amorphous Si58Al25Zr17 oxynitride with 40% N / ML-r²SCAN+rVV10 (remark: a learned potential made the glass) / Young's modulus 148 GPa
Y-Ge-Bi-O glass (cation ratio Y:Ge:Bi = 71:18:11) / ML-r²SCAN+rVV10 (remark: a learned potential made the glass) / Young's modulus 97 GPa
non-crystalline iron-zirconium-germanium (73 at.% Fe, 14 at.% Zr and 13 at.% Ge) / ML-DFT (r2SCAN) (remark: a learned potential made the glass; the modulus is about 15% above a fully relaxed glass's) / Young's modulus 125 GPa
amorphous Ge46Y37Fe17 oxide / ML-r²SCAN+rVV10 (remark: a learned potential made the glass) / Young's modulus 91 GPa
amorphous Ge52S20Te20Se8 / ML-r²SCAN+rVV10 (remark: a learned potential made the glass) / Young's modulus 33.5 GPa
non-crystalline zirconium-carbon (73 at.% Zr and 27 at.% C, 2.130 g/cm3) / ML-r²SCAN+rVV10 (remark: a learned potential made the glass) / Young's modulus 106 GPa
amorphous Na37Zr37Te26 oxide / ML-r²SCAN+rVV10 (remark: a learned potential made the glass) / Young's modulus 61 GPa
non-crystalline copper-tungsten-strontium (76 at.% Cu, 15 at.% W and 9 at.% Sr) / ML-DFT (r2SCAN) (remark: a learned potential made the glass; the modulus is about 15% above a fully relaxed glass's) / Young's modulus 72 GPa
calcium-selenium-sulfur glass (22 at.% Ca, 29 at.% Se and 49 at.% S) / ML-r²SCAN+rVV10 (remark: a learned potential made the glass) / Young's modulus 21.7 GPa
non-crystalline iron-tungsten-lead (51 at.% Fe, 29 at.% W and 20 at.% Pb) / ML-DFT (r2SCAN) (remark: a learned potential made the glass; the modulus is about 15% above a fully relaxed glass's) / Young's modulus 91 GPa
germanium-silicon-tellurium glass (10 at.% Ge, 39 at.% Si and 51 at.% Te) / ML-r²SCAN+rVV10 (remark: a learned potential made the glass) / Young's modulus 27.1 GPa
Al-Sr-Y-O glass (cation ratio Al:Sr:Y = 63:30:7) / ML-r²SCAN+rVV10 (remark: a learned potential made the glass) / Young's modulus 91 GPa